Machine-learning estimates, not calculations

crystal, method, remark, work of separation [J/m²]
Cu2GeS3(010)/GaSb(110) interface, surrogate r2SCAN+rVV10, -, 0.71
TiAl(101)/Zr2InN(0001) interface, surrogate r2SCAN+rVV10, -, 3.85
Pd(100)/AgInSe2(101) interface, surrogate r2SCAN+rVV10, this method failed a lab check: work of separation, 2.15
Ta2C(0001)/RbI(110) interface, surrogate r2SCAN+rVV10, this method failed a lab check: work of separation, 0.51
FeCo(110)/Nb3Al2C(110) interface, surrogate r2SCAN+rVV10, -, 3.79
YIr2(110)/NiSb(0001) interface, surrogate r2SCAN+rVV10, -, 3.78
Ag2GeO3(010)/KInTe2(110) interface, surrogate r2SCAN+rVV10, -, 0.97
Fm-3m Au(111) on R-3c Cr2O3(0001), surrogate r2SCAN+rVV10, this method failed a lab check: work of separation, 1.08